# Machine-learning estimates for known or invented materials (not first-principles results)

compound; symmetry; functional; imaginary part of the interband dielectric function at 0.75 eV
BiHf6Te; P4/mmm; ML-r2SCAN meta-GGA; 38.0